Machine-learning estimates, not calculations

surrogate HSE06 run on α-quartz SiO2, boron replacing a silicon atom paired with interstitial copper (remark: shallow levels aren't counted) finished: thermodynamic 0/-2 level above the valence band = 6.86 eV
surrogate HSE06 run on hafnon, HfSiO4, La_Si-V_Hf pair (remark: shallow levels aren't counted) finished: thermodynamic +1/0 level above the valence band = 1.44 eV
ML-predicted HSE06 run on 2H-WSe2 (P63/mmc), first-neighbour pair formed by an interstitial Fe atom and the W monovacancy (remark: shallow levels aren't counted) finished: transition level above valence band (+1/0) = 0.03 eV
ML-estimated HSE06 run on cuprite Cu2O, Ag at a site normally held by Cu next to the Na-on-Cu substitution (remark: shallow levels aren't counted) finished: transition level above valence band (+1/0) = 0.22 eV
ML-predicted HSE06 run on rutile SnO2 (P42/mnm), Ca on Sn's site next to Mg on Sn's site (remark: shallow levels aren't counted) finished: ε(+1/0) referenced to the valence band edge = 0.26 eV
ML-predicted HSE06 run on monoclinic HfO2, N on O's site next to N on O's site (remark: shallow levels aren't counted) finished: +4/+3 level relative to the VBM = 1.28 eV
ML-predicted HSE06 run on rutile TiO2 (P42/mnm), Al_Ti-B_Ti complex (remark: shallow levels aren't counted) finished: ε(0/-2) − E_V = 0.73 eV
ML-predicted HSE06 run on α-Al2O3 (R-3c), Te substituting for O with N at an interstitial site as its nearest neighbour (remark: shallow levels aren't counted) finished: (+3/+2) level measured from the valence band maximum = 1.48 eV